formula	space group	system	functional	result
Hf16PdMg15N32	I-4m2, tetragonal	T = 300 K	ML-r2SCAN	isotopically pure lattice thermal conductivity 9.0 W/(m K)
Ga2Ca5Sr2Te7As2	Cmce, orthorhombic	-	ML-r2SCAN	mean lattice thermal conductivity with one isotope of each element at 300 K by the Boltzmann equation in r2SCAN 0.85 W/(m K)
Al2SrP2	R-3m, rhombohedral	T = 300 K	ML-r2SCAN	isotopically pure lattice thermal conductivity 15.2 W/(m K)
W2Se3O	P-6m2, hexagonal	temperature: 300	ML-r2SCAN+rVV10	mean lattice thermal conductivity with one isotope of each element at 300 K by the Boltzmann equation in r2SCAN 57 W/(m K)
Ga6InAl3Sb10	P1, triclinic	T = 300 K	ML-r2SCAN	isotopically pure lattice thermal conductivity 20.1 W/(m K)
BiB3O6	P1, triclinic	T = 300 K	ML-r2SCAN	isotopically pure lattice thermal conductivity 3.7 W/(m K)
CrScBeS4	Imma, orthorhombic	T = 300 K	ML-r2SCAN	isotopically pure lattice thermal conductivity 13.7 W/(m K)
Rb2InAlSn4	Cc	temperature: 300	ML-r2SCAN+rVV10	mean lattice thermal conductivity with one isotope of each element at 300 K by the Boltzmann equation in r2SCAN 0.83 W/(m K)
Cs2PdP2	Cmcm	temperature: 300	ML-r2SCAN	mean lattice thermal conductivity with one isotope of each element at 300 K by the Boltzmann equation in r2SCAN 0.72 W/(m K)
ScRhB2O6	R-3, rhombohedral	-	ML-r2SCAN	mean lattice thermal conductivity with one isotope of each element at 300 K by the Boltzmann equation in r2SCAN 25.5 W/(m K)
Ga2InZr2HfO12	P-1, triclinic	-	ML-r2SCAN+rVV10	mean lattice thermal conductivity with one isotope of each element at 300 K by the Boltzmann equation in r2SCAN 4.0 W/(m K)
RbHfCdCoS4	Cm	-	ML-r2SCAN	mean lattice thermal conductivity with one isotope of each element at 300 K by the Boltzmann equation in r2SCAN 1.42 W/(m K)
Bi2ErPrO6	R-3, rhombohedral	T = 300 K	ML-r2SCAN	isotopically pure lattice thermal conductivity 1.77 W/(m K)
AlBiTe3	Cc, monoclinic	T = 300 K	ML-r2SCAN	isotopically pure lattice thermal conductivity 0.95 W/(m K)
Sr3CaPtO6	Fdd2	at 300 K	ML-r2SCAN	isotopically pure lattice thermal conductivity 3.9 W/(m K)
AlUMgNa2Se5	P-1, triclinic	T = 300 K	ML-r2SCAN+rVV10	isotopically pure lattice thermal conductivity 1.48 W/(m K)